Properties predicted by machine learning for known or invented materials.

ML-r²SCAN+rVV10 run on CsLaSiS4 (space group No. 127) finished: effective mass of electrons = 1.1 mₑ
ML-r²SCAN run on KAg3Ru2(SO4)6 (space group No. 41) finished: effective mass of electrons = 23 mₑ
ML-r²SCAN+rVV10 run on CsNaPb2Cl6 (space group No. 146) finished: effective mass of electrons = 0.9 mₑ
ML-r²SCAN+U run on CuBe30FeO32 (space group No. 123) finished: effective mass of electrons = 11 mₑ